Al4Fe3Ni2Ir2Rh4 (space group R-3m) by ML-r2SCAN meta-GGA → energy of formation -0.60 eV per atom
amorphous gallium-tellurium-selenium-sulfur (12 at.% Ga, 18 at.% Te, 65 at.% Se and 5 at.% S) by ML-r2SCAN+rVV10 (remark: a learned potential made the glass) → density 4.63 g/cm³
monolayer SnSe on CoSi2(110) by ML-r2SCAN+rVV10 with HSE06 band edges (remark: this method failed a lab check) → electron barrier 0.90 eV
β-(AlxGa1−x)2O3 (x = 0.25)/β-Al1.25In0.25Ga0.5O3 heterostructure grown on β-In0.25Ga1.75O3(010) by an ML model of a dielectric-dependent hybrid+SOC (remark: this method failed a lab check) → electron barrier from the first layer into the second 0.30 eV